1. orthorhombic NiFe2O4(100) [spinel (110)] with an orthorhombic Te2SO7(010) overlayer: ML-r2SCAN+rVV10 with HSE06 band edges VBO (Te2SO7 relative to NiFe2O4) -2.36 eV